At the ML-r²SCAN+U and HSE06 level, ErCrO4 (I4122) shows a magnitude of the hydrostatic piezoelectric strain constant of 0.00 pC/N.
According to ML-r2SCAN, La6 O16 P2 Ti1 (C2) has a magnitude of the hydrostatic piezoelectric strain constant of 2.82 pC/N.
According to ML-r²SCAN+rVV10 and r²SCAN, ordered CuAlTe1.5Se0.5 (C2) has a magnitude of the hydrostatic piezoelectric strain constant of 0.25 pC/N.
According to ML-r²SCAN+U and HSE06, Ge2 Mo1 O4 (P4_122) has a magnitude of the hydrostatic piezoelectric strain constant of 0.19 pC/N.
At the ML-r²SCAN+U and HSE06 level, Co4 Ga6 O13 (I-43m) shows a magnitude of the hydrostatic piezoelectric strain constant of 0.01 pC/N.
At the ML-r2SCAN level, Mg2 O7 Pb1 Y2 (P-42_1m) shows a magnitude of the hydrostatic piezoelectric strain constant of 0.21 pC/N.
According to ML-r2SCAN, CdAl4P4S (R3m) has a magnitude of the hydrostatic piezoelectric strain constant of 0.18 pC/N.
At the ML-r2SCAN level, Ac1 B2 Cs1 Mo1 O8 (R3) shows a magnitude of the hydrostatic piezoelectric strain constant of 1.58 pC/N.
According to ML-r²SCAN+rVV10 and HSE06, K18 Mo1 Se16 Zn3 (Pm) has a magnitude of the hydrostatic piezoelectric strain constant of 4.11 pC/N.
According to ML-r2SCAN, Ca6 Nb2 O11 (P1) has a magnitude of the hydrostatic piezoelectric strain constant of 1.04 pC/N.
At the ML-r2SCAN level, H3 O6 Pt3 Sb1 (R3m) shows a magnitude of the hydrostatic piezoelectric strain constant of 8.59 pC/N.
According to ML-r2SCAN, Cu2B2SeSO2 (Cc) has a magnitude of the hydrostatic piezoelectric strain constant of 2.10 pC/N.
At the ML-r2SCAN level, Mg1 O4 Sc2 (R3m) shows a magnitude of the hydrostatic piezoelectric strain constant of 0.49 pC/N.
At the ML-r2SCAN level, Be2 O7 Sm2 Zr1 (P-42_1m) shows a magnitude of the hydrostatic piezoelectric strain constant of 0.23 pC/N.
According to ML-r²SCAN+rVV10 and r²SCAN, Be1 Ge1 Te4 Tl2 (I-42m) has a magnitude of the hydrostatic piezoelectric strain constant of 0.38 pC/N.
At the ML-r²SCAN+rVV10 and r²SCAN level, ordered Al1.5Ga0.5CdAg2Se5 (Cm) shows a magnitude of the hydrostatic piezoelectric strain constant of 0.58 pC/N.